Surrogate-model predictions

According to surrogate r2SCAN+rVV10, Pt(110)/KErTe2(10-14) (remark: this method failed a lab check: work of separation) has a work of separation of 2 J/m².
According to surrogate r2SCAN+rVV10, the Y(0001)/corundum-type In2O3(01−12) interface (remark: this method failed a lab check: a work of adhesion's change between two substrates) has a work of separation of 5.3 J/m².